Crystal & Symmetry & Theory & Longitudinal wave speed c_L [km/s] \\
\hline
CoAl2F9 & C2/m & ML-r²SCAN+U & 7.94 \\